{"compound": "U₆Am₉O₄₀", "space_group": "P4/mnc, no. 128", "method": "ML-r²SCAN+U shifted to the HSE06 gap", "direct absorption at 589 nm [per μm]": 1}
{"compound": "Bi₂Ga₃Te₆Cl₃", "space_group": "P3̄m1, no. 164", "method": "ML-r²SCAN+rVV10 shifted to the HSE06 gap", "direct absorption at 589 nm [per μm]": 2}
{"compound": "Ba2MgIn2P4", "space_group": "C2/m", "method": "ML-r²SCAN shifted to the HSE06 gap", "direct absorption at 589 nm [per μm]": 6}
{"compound": "TiSnLi₄O₆", "space_group": "P2₁2₁2₁, no. 19", "method": "ML-r²SCAN shifted to the HSE06 gap", "direct absorption at 589 nm [per μm]": 0}